Machine-learning estimates for known or invented materials (not calculations):

With ML-r²SCAN+rVV10 with HSE06 band edges, we obtain for AlP(110) (F-43m)/B4C(010) (Cm) a ΔE_c (AlP relative to B4C) of -1.34 eV.
Calculations on Ti2Y3Rh (C2/m) with ML-DFT-r2SCAN yield an imaginary part of the dielectric constant due to interband transitions at 5 eV of 6.55.